Formula & Symmetry & System & Theory & Result \\
\hline
MgCrO4 & Cmcm & (130) surface, from the bulk band edges & ML-r²SCAN+U & valence band maximum below the vacuum level 8.39 eV \\
Fe$_{9}$In$_{2}$Al$_{3}$Y$_{12}$ & R3m & - & ML-r²SCAN & plasma frequency ω$_{p}$ 1.41 eV \\